Approximate values from a learned model for known or invented materials (not calculations)

According to ML-r2SCAN, the (111) surface of Ce2CoIn8 (P4/mmm) has a surface energy of 0.92 J/m2.
According to ML-r2SCAN+rVV10 with HSE06 band edges, P21/c Ag2SiS3(10-1) on P-6m2 InSe(0001) has a valence offset (film less substrate) of -0.28 eV.
At the ML-DD-RSH-CAM level, a Va(O) center in Cd2O4Ti (Pbam) (remark: further charges may be stable) shows a transition level above valence band (+1/0) of 3.32 eV.
At the ML-r2SCAN level, Cl-doped hcp-Co at 800 K shows a free energy of segregation to grain boundaries of -1.09 eV.
At the ML-r2SCAN level, MoNi2Ru (Cmcm) shows a bulk modulus of 274 GPa.
According to ML-r2SCAN+rVV10, amorphous Si0.9Ba0.1O0.486N0.943 (remark: a learned potential made the glass) has a Young's modulus of 152 GPa.
According to an ML model of the study of a defect (r2SCAN, against HSE06's band edges), vanadium replacing gallium in GaNO2Zn2 (Cmc21) (remark: further charges may be stable) has a defect's formation energy in mid-gap, under the growth that favours it of -0.16 eV.
According to ML-r2SCAN+rVV10, AgGaLa2Te5 (Cmc21) has a hole mass of 0.67 m_e.
According to ML-r2SCAN, ScAu on F-terminated diamond(110) has an interface energy of -4.61 J/m².
At the ML-r2SCAN level, GaCd on amorphous SiO2 (remark: a learned potential made the glass) shows a unrelaxed work of separation of 0.12 J/m².
According to ML-HSE06, Ce on Ga's site in K3Ga4O7 (P42/m) (remark: further charges may be stable) has a transition level above valence band (+1/0) of 2.45 eV.
According to an ML model of the study of adsorption in HSE06 (starting from r2SCAN's structures), the (111) surface plane of spinel MnS4Sc2 has an adsorption energy of H by HSE06 of 0.36 eV.